# A fitted model's guesses for real and hypothetical materials (not first-principles results)

B31 rhodium monogermanide(011) slab by an ML model of the study of adsorption in HSE06+D4 (starting from r²SCAN's structures) -> adsorption energy of H by HSE06+D4 -0.39 eV
Cr3Sn3N2(112) slab in I-4 by ML-r2SCAN -> adsorption energy of C by r2SCAN 2.83 eV
Sc3SiN2 in Immm, (110) surface by ML-BEEF-vdW, on RPBE's structures -> adsorption energy of CO by BEEF-vdW -1.54 eV
Ba2HoCu2CoO7(110) slab in Pmc21 by an ML model of the study of adsorption in HSE06 (starting from r²SCAN's structures) -> adsorption energy of H2O by HSE06 -1.00 eV
CsGaSi3P4(001) slab in P21/m by an ML model of the study of adsorption in HSE06 (starting from r²SCAN's structures) -> adsorption energy of S by HSE06 0.08 eV
NbRh3Ti2(0001) slab in P-3m1 by ML-RPBE -> adsorption energy of H by RPBE -0.27 eV
LaNi6Ba4 in P-6m2, (20-21) surface by an ML model of the study of adsorption in HSE06 (starting from r²SCAN's structures) -> adsorption energy of CO by HSE06 -2.13 eV
Mg8Zn2Cu7Pt11(010) slab in Imm2 by ML-RPBE -> adsorption energy of CO by RPBE -1.28 eV
Ti4C3N(001) slab in C2/m by ML-RPBE -> adsorption energy of H by RPBE -0.43 eV
Sc2Co3Ge(0001) slab in P-3m1 by ML-RPBE -> adsorption energy of H by RPBE -0.68 eV
Ce6ReW2O15(411) slab in I4/mcm by an ML model of the study of adsorption in HSE06+D4 (starting from r²SCAN's structures) -> adsorption energy of H by HSE06+D4 -0.93 eV
Hf3CrSi8 in P4/mmm, (100) surface by an ML model of the study of adsorption in HSE06+D4 (starting from r²SCAN's structures) -> adsorption energy of H by HSE06+D4 -0.76 eV
Sr3Ni7N4(010) slab in Immm by an ML model of the study of adsorption in HSE06 (starting from r²SCAN's structures) -> adsorption energy of O by HSE06 -0.50 eV
Al5VIr2Os(131) slab in Cmmm by ML-RPBE -> adsorption energy of C by RPBE 1.86 eV
Ti3Co2Cu2Sb4(01-12) slab in R-3m by ML-RPBE -> adsorption energy of OH by RPBE -1.29 eV
Ti3GeC2 MAX phase(10-10) slab by ML-RPBE -> adsorption energy of H by RPBE 0.15 eV